Estimated by a model fitted to DFT

P6/mmm NbAu2(11-20) on P31c Si3N4(10-10) by ML-r2SCAN+rVV10 (remark: this method failed a lab check: work of separation) => work of separation per unit area 2.5 J/m^2
tetragonal MoO2(001) on an InBr(010) substrate by ML-r2SCAN+rVV10 (remark: this method failed a lab check: work of separation) => work of separation per unit area 0.7 J/m^2